Q: What does ML-r2SCAN give for a (120)-oriented surface of ReTb3O7 (space group Amm2, #38) (from the bulk band edges) (remark: 4f levels left out)?
A: The IP is 4.46 eV.

Task: estimate the ML-r²SCAN+rVV10 result for a (011)-oriented surface of YSm2LiTe5 (space group C2/c, #15) (from the bulk band edges) (remark: 4f levels left out).
Answer: IP 5.27 eV